Formula	Method	Remark	Result
Si/InAs on In0.0625Al0.9375P(001)	ML-HSE06+SOC	this method failed a lab check	valence-band offset (Si minus InAs) -0.7 eV
Mo-doped Rh at 600 K	ML-r2SCAN	-	GB segregation free energy -0.2 eV